Surrogate-model predictions

GaSb (F-43m), Nb hopping via vacancies, zinc-blende, on Ga's site, paired with a vacancy of Ga, charge -2 by ML-predicted HSE06 => migration enthalpy 1.82 eV
BeO, Be-site W with an adjacent Be vacancy with charge -1, wurtzite by surrogate r2SCAN => long-range migration barrier 2.67 eV
Si2N2O, +2 state of interstitially diffusing Ru, orthorhombic by ML-predicted r2SCAN => diffusion barrier 0.97 eV
GeO2 (P3121), interstitial Fe diffusion, α-quartz, charge +1 by surrogate r2SCAN => long-range migration barrier 0.22 eV
ZrO2, Ni in interstitial configuration carrying total charge +2, tetragonal by estimated r2SCAN => kinetic barrier to long-range diffusion 2.31 eV
ZrSiO4 (I41/amd), selenium migration by the vacancy mechanism, zircon-type, on O's site, paired with a vacancy of O, charge +2 by ML-HSE06 => rate-limiting migration barrier 2.81 eV
bixbyite Sc2O3, Se_i, q = +6 by surrogate r2SCAN => migration barrier 2.71 eV
Al2O3, F interstitial, q = +1, θ-phase by ML-r2SCAN => energy barrier for diffusion (excluding formation) 1.35 eV
InP (F-43m), diffusing H interstitials carrying total charge -1, zinc-blende by estimated HSE06 => energy barrier for diffusion (excluding formation) 1.13 eV
Al (Fm-3m), Ga migration by the vacancy mechanism, fcc, on Al's site, paired with a vacancy of Al by surrogate r2SCAN => energy barrier for diffusion (excluding formation) 0.85 eV
cuprite Cu2O, W_i with charge +3 by ML-r2SCAN => activation energy for migration 0.97 eV
Si, interstitial Nb atom in the +1 charge state, diamond-cubic by ML-HSE06 => migration barrier 1.92 eV
BAs, Zr interstitial, q = +4, zinc-blende by estimated r2SCAN => activation energy for migration 2.79 eV
Ag (Fm-3m), substitutional Ta on the Ag sublattice diffusing with a Ag vacancy, fcc by surrogate r2SCAN => migration barrier 0.69 eV
tetragonal SrTiO3, interstitial H atom in the -1 charge state by ML-predicted r2SCAN => migration barrier 0.91 eV
HfO2, 0 state of Fe on interstitial sites, polar orthorhombic by surrogate HSE06 => energy barrier for diffusion (excluding formation) 1.51 eV